GaPt (P213)
functional: ML-r²SCAN
interband imaginary permittivity ε″ at 1.25 eV: 27.4

Ga2CrNaO4 (P-6m2), point defect O_i
functional: ML-r2SCAN with HSE06 band edges
remark: further charges may be stable
E_c − ε(1+/0): 2.39 eV

CrPrGeO5 (P-1), 300 K
functional: ML-r2SCAN+U
Λ_median of heat-carrying phonons: 61 nm

InGeSe3 (C2/m)
functional: ML-r2SCAN+rVV10
n-type DOS effective mass: 0.33 m0

Ba3NiZr2O9 (P63/mmc), at 300 K
functional: ML-r²SCAN
ρc_v: 2.44 MJ/(m³ K)

Rb2Ta2Br3Cl9 (P-1)
functional: ML-r2SCAN+rVV10
band gap pressure coefficient: -60 meV/GPa

CeLa3Rb4O8 (R-3m)
functional: ML-r2SCAN+rVV10
spontaneous magnetization: 0.041 T

RhK3As2S8 (C2/c)
functional: ML-r2SCAN+rVV10
vibrational zero-point energy: 37.1 meV/atom